Predictions of a model fitted to DFT for real and hypothetical materials.

ML-r2SCAN meta-GGA run on RbMnTiSe4 (Cm, #8) finished: Fermi-level spin polarization = 99 %
ML-r2SCAN meta-GGA run on Sc2OsPb (P4/mmm, #123), neutral Os vacancy (V_Os) finished: M_tot(with vacancy) − M_tot(pristine) = 0.000 μ_B
ML-r2SCAN meta-GGA run on Zr3Sn2HgBi2O14 (P1), (001) surface finished: direction-averaged surface stress (tensile positive) = 0.60 N/m
ML-r2SCAN+rVV10 shifted to the HSE06 gap run on Lu2HgSiO6 (P-1) finished: absorption coefficient at 589 nm from direct transitions = 0.0 per μm